Q: What does ML-r²SCAN+rVV10 give for ordered CsI$_{0.375}$Br$_{0.625}$ [R$\bar{3}$m, rhombohedral]?
A: The valence-band hole effective mass is 4.1 mₑ.

Q: What does ML-r²SCAN with HSE06 band edges give for a Ta-for-Hf substitution (Ta$_\text{Hf}$) in HfO$_2$ [P2$_1$/c, monoclinic] (remark: further charges may be stable)?
A: The acceptor ionization energy (0/-1) is 5.04 eV.

Q: What does ML-r2SCAN give for YNi$_2$Au$_3$ [C2/m, monoclinic]?
A: The shear modulus μ is 41.3 GPa.

Q: What does ML-r2SCAN give for Ca$_3$AgSn$_{12}$ [P4/mmm, tetragonal]?
A: The estimated E$_{gap}$ is 0.00 eV.

Q: What does ML-r2SCAN give for LuSbO$_4$ [P2$_1$/c, monoclinic]?
A: The electronic dielectric constant is 4.01.

Q: What does ML-r2SCAN give for a dilute Si solute in Pt [P63/mmc]?
A: The enthalpy of solution from the pure element is -1.54 eV.

Task: estimate the ML-r2SCAN result for Ti2Be [I4/mcm].
Answer: E$_{form}$ -0.06 eV atom⁻¹

Q: What does ML-r2SCAN give for Ba2Sr3Al6 [P-62m]?
A: The plasma frequency ω$_p$ is 2.14 eV.